# Neural-network predictions for real and hypothetical materials (not simulated directly)

GeS (germanium monosulfide) in Pnma, orthorhombic | ML-r²SCAN+rVV10 | mean phonon frequency: 182 cm-1
C15H10ClN3O5 in P-1, triclinic | ML-r²SCAN+rVV10 | mean phonon frequency: 1013 cm-1
CaV2O9P2 in Pnma, orthorhombic | ML-r²SCAN+U | mean phonon frequency: 476 cm-1
Sn2CoW in P6_3/mmc, hexagonal | ML-r2SCAN | mean phonon frequency: 147 cm-1
Sn3Cu6Zn6MgSe3S13 in Cm, monoclinic | ML-r²SCAN+rVV10 | mean phonon frequency: 190 cm-1
Os3Ga2Mg5O15 in R-3m, rhombohedral | ML-r2SCAN | mean phonon frequency: 387 cm-1
Cs2MnF6 (cesium hexafluoromanganate(IV)) in Fm-3m, cubic | ML-r²SCAN+U | mean phonon frequency: 254 cm-1
Cs6OCl4 in R-3c, rhombohedral | ML-r²SCAN+rVV10 | mean phonon frequency: 93 cm-1
NbAlScF6 in P312, trigonal | ML-r²SCAN+U | mean phonon frequency: 302 cm-1
chalcopyrite-type LiPN2 | ML-r2SCAN | mean phonon frequency: 581 cm-1
TiAlPb3O7 in P6_3, hexagonal | ML-r2SCAN | mean phonon frequency: 310 cm-1
Rh2La in Fd-3m, cubic | ML-r2SCAN | mean phonon frequency: 119 cm-1
Si(SeO4)2 in C2/m | ML-r²SCAN+rVV10 | mean phonon frequency: 460 cm-1
Ta2Ni2GaSb in I-42d | ML-r2SCAN | mean phonon frequency: 182 cm-1
YbF3 (ytterbium trifluoride) in Pm-3m, cubic | ML-r2SCAN | mean phonon frequency: 239 cm-1
IrY in Pnma, orthorhombic | ML-r2SCAN | mean phonon frequency: 119 cm-1